Machine-learning estimates, not calculations

{"compound": "NiGe (001) with a Nb2GaC (0001) overlayer", "method": "ML-predicted r2SCAN+rVV10", "ideal work of separation (W_sep) [J/m²]": 3.7}
{"compound": "Pnma Co2Si(101) on Fm-3m LiI(110)", "method": "ML-predicted r2SCAN+rVV10", "remark": "this method failed a lab check: work of separation", "ideal work of separation (W_sep) [J/m²]": 0.9}
{"compound": "R-3 NiTiO3(10-11) on R-3c AlF3(01-12)", "method": "ML-predicted r2SCAN+rVV10", "ideal work of separation (W_sep) [J/m²]": 1.2}
{"compound": "LaRh2 (100) with a LaPt2 (110) overlayer", "method": "ML-predicted r2SCAN+rVV10", "ideal work of separation (W_sep) [J/m²]": 2.9}
{"compound": "Sc2S3 (001) with a Cu6Sn5 (001) overlayer", "method": "ML-predicted r2SCAN+rVV10", "remark": "this method failed a lab check: work of separation", "ideal work of separation (W_sep) [J/m²]": 0.8}
{"compound": "Tc (10-11) with a TaSi2 (10-10) overlayer", "method": "ML-predicted r2SCAN+rVV10", "ideal work of separation (W_sep) [J/m²]": 4.9}
{"compound": "Nb3Pt (110) with a LuRh2 (110) overlayer", "method": "ML-predicted r2SCAN+rVV10", "ideal work of separation (W_sep) [J/m²]": 5.5}
{"compound": "Ca (111)/rutile-type MgF2 (100) interface", "method": "ML-predicted r2SCAN+rVV10", "remark": "this method failed a lab check: a work of adhesion's change between two substrates", "separation work [J/m²]": 0.5}
{"compound": "Pm-3m KMgF3(100) on P-4m2 InGaP2(001) [zincblende (100)]", "method": "ML-predicted r2SCAN+rVV10", "ideal work of separation (W_sep) [J/m²]": 0.7}
{"compound": "RbAu (110) with a Mg3NF3 (100) overlayer", "method": "ML-predicted r2SCAN+rVV10", "ideal work of separation (W_sep) [J/m²]": 0.4}
{"compound": "MgIn2S4 (100) with a Cu2ZnSnS4 (001) overlayer", "method": "ML-predicted r2SCAN+rVV10", "ideal work of separation (W_sep) [J/m²]": 0.8}
{"compound": "Pm-3m TbZn(111) on F-43m SiC(110)", "method": "ML-predicted r2SCAN+rVV10", "remark": "this method failed a lab check: work of separation", "ideal work of separation (W_sep) [J/m²]": 3.2}